Surrogate-model predictions

Formula & Space group & Case & Method & Remark & Result \\
\hline
rutile GeO2 & - & +3 state of In interstitial & estimated r2SCAN & - & diffusion barrier 0.64 eV \\
quartz (SiO2) & P3221 & B on Si's site next to interstitial Cr & ML-HSE06 & - & energy lowering upon pairing, B_Si(-1) + Cr_i(+2) → B_Si–Cr_i(+1) 3.77 eV \\
ferroelectric orthorhombic HfO2 & - & Mo_Hf-O_i pair & estimated HSE06 & - & charge-conserving binding energy for Mo_Hf(0) + O_i(-2) → Mo_Hf–O_i(-2) 0.19 eV \\
BN & F-43m & tin atom occupying a boron site next to an extra, interstitial copper atom & ML-HSE06 & - & binding energy (positive if they attract) (between neutral defects) 2.63 eV \\
cuprite Cu2O & - & W_Cu-Cr_i pair & surrogate HSE06 & - & binding energy (positive if they attract) (W_Cu(0) + Cr_i(+1) → W_Cu–Cr_i(+1)) 0.9 eV \\
NiSi & - & Ga on Ni moving with a neighbouring V_Ni, orthorhombic & ML-r2SCAN & - & migration enthalpy 2.48 eV \\
fluorite CaF2 & - & Sn_Ca-F_i pair & ML-HSE06 & - & binding energy with the Fermi level at mid-gap 1.33 eV \\
θ-Al2O3 & - & first-neighbour pair formed by the Ti_Al substitutional defect and one Si atom in place of a host O atom & ML-estimated HSE06 & - & charge-neutral pair binding energy 1.24 eV \\
zinc-blende SiGe & F-43m & As_Ge-P_Ge complex, an ordered alloy & estimated HSE06 & shallow levels aren't counted & ε(+2/+1) measured down from the conduction band edge 0.24 eV \\
monoclinic ZrO2 & - & Li on the Zr sublattice and In substituting for Zr on neighbouring sites & surrogate HSE06 & - & binding energy (positive if they attract) (In_Zr(-1) + Li_Zr(-1) → In_Zr–Li_Zr(-2)) 0.29 eV \\
wurtzite GaN & - & I on N's site next to Mn on Ga's site & estimated HSE06 & shallow levels aren't counted & +2/+1 ionization level above the VBM 0.87 eV \\
zinc-blende GaP & - & O atom occupying a P site paired with substitutional Sc on the Ga sublattice & estimated HSE06 & shallow levels aren't counted & transition level above valence band (+1/0) 1.32 eV \\
ZrSiO4 & I41/amd & Be on Si's site next to N on O's site & estimated HSE06 & - & energy lowering upon pairing, Be_Si(-1) + N_O(0) → Be_Si–N_O(-1) 1.5 eV \\
wurtzite ZnO & P63mc & complex of Al on the Zn site and a Li atom at an interstitial site & ML-estimated HSE06 & - & binding energy (positive if they attract) (Fermi level at mid-gap) -0.59 eV \\
zinc-blende InP & - & Na_In-Ti_In pair & ML-predicted HSE06 & - & charge-conserving binding energy for Na_In(-2) + Ti_In(+1) → Na_In–Ti_In(-1) 0.73 eV \\
zinc-blende GaSb & - & nearest-neighbour pair of a single Zn atom replacing Ga and Se on the Sb sublattice & ML-HSE06 & - & binding energy for all-neutral constituents 1.23 eV \\
rutile TiO2 & P42/mnm & C substituting for O immediately neighbouring one Ga atom in place of a host Ti atom & estimated HSE06 & shallow levels aren't counted & +3/-3 level relative to the VBM 2.73 eV \\
HfZrO4 & Pc & first-neighbour pair formed by the Sr-on-Hf substitution and substitutional As on the Hf site, an ordered alloy & ML-estimated HSE06 & - & fixed-charge binding energy (q = -5) -0.46 eV \\
zinc-blende GaAs & - & 1NN complex of substitutional Se on the As site with a single Si atom replacing Ga & ML-estimated HSE06 & - & binding energy in the neutral charge state -0.1 eV \\
4H-SiC & - & Mg occupying one Si site and the Zr_C substitutional defect on neighbouring sites & estimated HSE06 & - & binding energy (positive if they attract) (Fermi level at mid-gap) 1.83 eV \\
CdTe & F-43m & Ru on interstitial sites in the 0 charge state, zinc-blende & ML-r2SCAN & - & hopping barrier for long-range diffusion 0.76 eV \\
C & - & Ag interstitial [+1], diamond-cubic & estimated r2SCAN & - & migration energy 2.28 eV \\
cubic Sc2O3 & Ia-3 & Al_Sc substitutional defect directly beside C substituting for O & ML-predicted HSE06 & - & binding energy (positive if they attract) (Fermi level at the conduction band's bottom) 0.37 eV \\
garnet Y3Al5O12 & - & diffusing Sb interstitials [-1] & surrogate HSE06 & - & migration barrier 0.9 eV \\